{"compound": "silver containing dissolved antimony at 750 kelvin", "method": "ML-r²SCAN", "Gibbs energy of GB segregation [eV]": -0.15}